Q: What does ML-HSE06 give for Sr6Y2In3O5F17 in #65?
A: The predicted band gap is 4.77 eV.

Q: What does ML-r²SCAN give for MgFeGa(010) surface in #12?
A: The work function is 4.16 eV.

Task: estimate the ML-r²SCAN result for Cu at infinite dilution in Pb (lead) in #139.
Answer: heat of solution from its element 0.97 eV

Task: estimate the ML-r²SCAN with HSE06 band edges result for TaV2 on top of AlAs(110) (remark: this method failed a lab check).
Answer: electron barrier 0.70 eV

Task: estimate the ML-r²SCAN result for Ca5Al2 in C2/c.
Answer: shear modulus 15.7 GPa

Q: What does ML-HSE06 give for SrSn(PO4)2(100) surface in #12 (from the bulk band edges)?
A: The ionization potential is 10.13 eV.

Task: estimate the ML-r²SCAN result for IrGa on top of Si(100), with interfacial Ga.
Answer: interface energy 0.08 J/m²

Q: What does ML-r²SCAN give for Zr3MgSn12 in #123?
A: The predicted band gap is 0.00 eV.

Q: What does ML-r²SCAN+rVV10 give for a-(ZrO2)0.784(P2O5)0.136(TiO2)0.08 (remark: a learned potential made the glass)?
A: The Young's modulus is 104 GPa.

Q: What does ML-r²SCAN give for Ho2CoC in #71?
A: The resistivity at 300 K is 33.2 μΩ cm.

Q: What does ML-r²SCAN give for the (11-23) surface of Ga2Co in R-3m?
A: The work function is 4.46 eV.

Task: estimate the ML-r²SCAN+rVV10 result for Ag(110) [Fm-3m] on NaCl(100) [Fm-3m] (remark: this method failed a lab check).
Answer: work of separation 0.42 J/m²